Task: estimate the ML model of a dielectric-dependent hybrid with spin–orbit coupling result for β-(In0.25Ga0.75)2O3/β-Al0.25In0.25Ga1.5O3, pseudomorphic on β-Ga2O3(001) (remark: this method failed a lab check).
Answer: electron barrier from the first layer into the second 0.35 eV

Q: What does ML-r²SCAN give for a neutral Ir vacancy in HfTiIr6 in P4/mmm (Ir-rich)?
A: The formation energy is 2.58 eV.

Q: What does an ML model of a learned potential give for amorphous Sb7Se88S5?
A: The density is 4.18 g/cm³.

Q: What does ML-r2SCAN+U give for the Ca–Co antisite pair in Sr3CaZn3CoO3 in R-3c (charge: 0)?
A: The energy to exchange two nearby atoms is 2.77 eV.

Q: What does ML-r²SCAN give for BiNb3O9 in Pnma?
A: The electronic permittivity by r2SCAN is 6.13.

Q: What does ML-r2SCAN with hybrid band edges give for Y0.8Si0.2O1.6 on top of 3C-SiC (remark: a learned potential made the glass; this method failed a lab check)?
A: The electron barrier is 3.01 eV.

Task: estimate the ML-r2SCAN+rVV10 result for the AgMg(110)/Co2Si-type Ni2Si(210) interface (remark: this method failed a lab check).
Answer: work of separation 2.58 J/m²

Task: estimate the ML-r²SCAN result for NaAl3Ge in P4/mmm.
Answer: formation energy 0.00 eV per atom

Task: estimate the ML-r²SCAN result for the Ca3Mg6Be2Si6Ni9 (02-21) surface in R-3m.
Answer: surface energy 1.38 J/m²

Task: estimate the ML-r²SCAN result for the Sr2YNbO6 (010) surface in P2_1/c.
Answer: surface energy 1.22 J/m²

Q: What does an ML model of the study of adsorption in HSE06 (starting from r2SCAN's structures) give for the LaHf2N3 (10-12) surface in P-3m1?
A: The adsorption energy of S by HSE06 is -1.99 eV.

Task: estimate the ML-r²SCAN result for amorphous SiO2/HfO2 with an oxide layer of 75% Sc and 25% Bi (remark: a learned potential made the glass; this method failed a lab check; the HfO2 is largely crystalline).
Answer: threshold shift -0.307 V

Task: estimate the ML-r²SCAN result for LiMgTlH6 in P321.
Answer: mean electron effective mass 0.40 electron masses

Task: estimate the ML-r2SCAN+rVV10 result for the MgAl2Te3Se (160) surface in Aem2.
Answer: ionization potential 5.83 eV

Q: What does ML-r2SCAN+rVV10 give for the Au(100)–1L-WSe2 interface?
A: The unrelaxed work of separation is 0.70 J/m².

Task: estimate the ML-r2SCAN+rVV10 with HSE06 band edges result for Fd-3m Si(110) on C2/m P2Te3(100).
Answer: valence offset (film less substrate) -0.26 eV